{"compound": "FrZn₃F₉", "space_group": "No. 191", "method": "ML-r2SCAN", "plasma energy [eV]": 2.35}
{"compound": "TlLa₇GaAl₇O₂₄", "space_group": "No. 146", "system": "(101̄1) surface plane", "method": "ML-r2SCAN", "ionisation energy [eV]": 6.01}
{"compound": "V4Fe8Co12Pd15", "space_group": "I4/m", "method": "ML-HSE06", "predicted energy band gap [eV]": 0.00}
{"compound": "CaSO₄", "space_group": "No. 62", "system": "Cl replacing O", "method": "ML-r²SCAN with HSE06 band edges", "remark": "further charges may be stable", "acceptor ionization energy (0/−) [eV]": 3.83}
{"compound": "4H-SiC (0001̄)–RuO₂ interface", "method": "ML-r2SCAN", "areal energy density of the interface [J m-2]": -3.48}
{"compound": "V₆Mo₃C₈", "space_group": "No. 193", "system": "(101̄2) surface plane", "method": "ML-r2SCAN", "vacuum work function [eV]": 4.19}
{"compound": "Ho₂O₂Te", "space_group": "No. 139", "system": "interstitial Ho, growth conditions giving the lowest defect formation energy", "method": "ML-r²SCAN with HSE06 band edges", "remark": "further charges may be stable", "formation energy with the Fermi level at midgap [eV]": 4.41}
{"compound": "NaTlBr₄", "space_group": "No. 14", "system": "(011) surface plane", "method": "ML-r²SCAN+rVV10", "ionisation energy [eV]": 7.44}